# Properties predicted by machine learning for real and hypothetical materials (not calculations)

Task: estimate the ML-r2SCAN+D3 result for non-crystalline Ga₀.₁₁Ge₀.₀₇Sb₀.₁₆Se₀.₆₆ (remark: a learned potential made the glass).
Answer: estimated E_gap (excl. tail states) 1.52 eV

Task: estimate the ML-r2SCAN+rVV10 with HSE06 band edges result for 1L GaSe in contact with VTe₂ (remark: this method failed a lab check).
Answer: n-SBH 1.42 eV

Q: What does ML-r2SCAN give for RbAl₆Si₂F₂₇ [C2, #5] (remark: without LO-TO splitting)?
A: The maximum zone-center phonon frequency (no LO-TO splitting) is 855 1/cm.

Q: What does ML-r2SCAN with HSE06 band edges give for ZrCu₅ in contact with Si(100), with Ge segregation (remark: this method failed a lab check)?
A: The n-SBH is 0.27 eV.

Q: What does ML-r2SCAN on a learned potential's paths give for Fe diffusion via vacancies in BaSrFe₄O₇ [Cc, #9] (ion charge: 2, path: the easiest)?
A: The activation barrier for hopping is 1.20 eV.

Task: estimate the ML-r2SCAN with HSE06 band edges result for Zr substituting for Sc in Sc₂Se₃ (scandium(III) selenide) [C2/m, #12] (remark: further charges may be stable).
Answer: E(+/0) - E_VBM 1.35 eV

Task: estimate the ML-r2SCAN+rVV10 with HSE06 band edges result for Tm on Cd's site in Cd2ZnTe2Se [Cmc21] (remark: further charges may be stable; 4f levels left out).
Answer: E(+/0) - E_VBM 1.75 eV

Task: estimate the ML-HSE06 + spin-orbit coupling result for the interface of AlP with In₀.₁₈₇₅Al₀.₁₈₇₅Ga₀.₆₂₅As, pseudomorphic on In₀.₁₂₅Ga₀.₈₇₅As(001) (remark: this method failed a lab check).
Answer: valence band offset (AlP relative to In₀.₁₈₇₅Al₀.₁₈₇₅Ga₀.₆₂₅As) -0.77 eV